Estimates for ideal, clean interfaces

Q: What does surrogate r2SCAN+rVV10 give for the orthorhombic MoP$_2$ (010)/hexagonal HfB$_2$ (10$\bar{1}$1) interface?
A: The work of separation is 2.12 J/m².

Q: What does surrogate r2SCAN+rVV10 give for TiAl (101)/Nb-terminated aluminium diboride-structured NbB$_2$ (0001) (remark: this method has passed no lab check, and failed one on pairs that react)?
A: The work of separation is 4.51 J/m².

Task: estimate the surrogate r2SCAN+rVV10 result for I-42d SiO2(100) on Pna21 CdP2(100).
Answer: work of separation 1.27 J/m²

Q: What does surrogate r2SCAN+rVV10 give for the CaF2-type NiSi$_2$ (111)/A15 Cr$_3$Si (111) interface?
A: The work of separation is 4.82 J/m².

Task: estimate the surrogate r2SCAN+rVV10 result for I4/mcm Ir3Si(001) on P-6m2 WC(10-10).
Answer: work of separation 4.77 J/m²

Task: estimate the surrogate r2SCAN+rVV10 result for the cubic HfO$_2$ (110)/rhombohedral AlF$_3$ (10$\bar{1}$4) interface.
Answer: work of separation 1.15 J/m²

Task: estimate the surrogate r2SCAN+rVV10 result for the orthorhombic SiSe$_2$ (010)/monoclinic Ga$_4$GeO$_8$ (001) interface.
Answer: work of separation 0.31 J/m²

Q: What does surrogate r2SCAN+rVV10 give for Cmcm ZrSi2(021) on P-6m2 NbN(10-12)?
A: The work of separation is 3.25 J/m².

Q: What does surrogate r2SCAN+rVV10 give for La (001)/monoclinic tungsten trioxide-structured WO$_3$ ($\bar{1}$01) (remark: this method failed a lab check: a work of adhesion's change between two substrates)?
A: The work of separation is 2.16 J/m².

Q: What does surrogate r2SCAN+rVV10 give for the α-Al (100)/orthorhombic Pd$_3$Te$_2$ (010) interface?
A: The work of separation is 2.62 J/m².

Task: estimate the surrogate r2SCAN+rVV10 result for the monoclinic Nb$_2$O$_5$ (100)/orthorhombic Rb$_2$PtS$_2$ (011) interface.
Answer: work of separation 0.56 J/m²

Task: estimate the surrogate r2SCAN+rVV10 result for Ta (110)/CrB-structured TaB (101) (remark: this method has passed no lab check, and failed one on pairs that react).
Answer: work of separation 4.84 J/m²

Task: estimate the surrogate r2SCAN+rVV10 result for the monoclinic Pd$_7$Se$_2$ (10$\bar{1}$)/tetragonal BiOCl (001) interface (remark: this method failed a lab check: work of separation).
Answer: work of separation 0.58 J/m²

Task: estimate the surrogate r2SCAN+rVV10 result for the face-centered cubic Rh (110)/cubic ZrRh$_3$ (110) interface.
Answer: work of separation 5.76 J/m²

Task: estimate the surrogate r2SCAN+rVV10 result for the TiAl3-type NbGa$_3$ (001)/monoclinic Nb$_6$C$_5$ (021) interface.
Answer: work of separation 3.26 J/m²

Q: What does surrogate r2SCAN+rVV10 give for P6/mmm TaB2(10-11) on P42/mnm TaO2(110)?
A: The work of separation is 1.4 J/m².